Surrogate-model predictions for possibly hypothetical materials

crystal  space group  system  theory  remark  result
Mo in Ru at 500 K  -  -  ML-DFT-r2SCAN  -  Gibbs energy of GB segregation -0.16 eV
Zn0.25Cd0.75Se/ZnSe0.1875Te0.8125 on InP(001)  -  -  ML-HSE06 + spin-orbit coupling  this method failed a lab check  VBO (first layer − the second layer) -0.78 eV
InGaP2 covered by a-Hf2Ta2O9  -  -  ML-r²SCAN with hybrid band edges  a learned potential made the glass; this method failed a lab check  CBO (insulator − the semiconductor) 1.56 eV
HoCuTeS  P3m1  -  ML-r²SCAN+rVV10  without LO-TO splitting  highest optical phonon frequency at Γ 301 1/cm
K0.5Ag0.5SbO3/LaInO3 on Y0.5Bi0.5Sc0.25Lu0.75O3(001)  -  -  an ML model of a dielectric-dependent hybrid + spin-orbit coupling  this method failed a lab check  VBO (first layer − the second layer) 0.31 eV
MoCr47C48(0001) slab  P-62m  -  ML-RPBE  -  RPBE ΔE_ads(*Cl) -1.40 eV
Ga0.8125Al0.1875N–Mg0.375Cd0.0625Zn0.5625O heterointerface on ZnO(0001)  -  -  ML-HSE06 + spin-orbit coupling  this method failed a lab check  CBO (second layer − the first layer) -0.20 eV
Sr(SH)Br  C2/m  -  ML-DFT-HSE06  -  estimated electronic band gap 5.08 eV
Ba2LaTaO6  P2_1/c  -  ML-DFT-PBEsol  -  static dielectric constant ε0 40.8
ThRhBi  F-43m  (100) surface  ML-RPBE  -  RPBE ΔE_ads(*H) 0.01 eV
Hf4N5(110) slab  I4/m  -  ML-DFT (LDA)  -  work function Φ 2.96 eV
amorphous B0.6Ti0.4O1.7 on 4H-SiC  -  -  ML-r²SCAN with hybrid band edges  a learned potential made the glass; this method failed a lab check  CBO (insulator − the semiconductor) 0.54 eV
Li2HfO3  Immm  -  ML-r²SCAN+U  -  enthalpy of formation -3.05 eV per atom
tetragonal CuGaTe2(110)/tetragonal HfO2(100) junction  -  -  ML-r²SCAN+rVV10  this method failed a lab check  work of separation W_sep 0.75 J/m^2
Zr2SiO6  Cmcm  -  ML-DFT-PBEsol  -  G 71 GPa
amorphous Ge18Te82  -  -  an ML model of a learned potential  -  specific mass 5.43 g/cc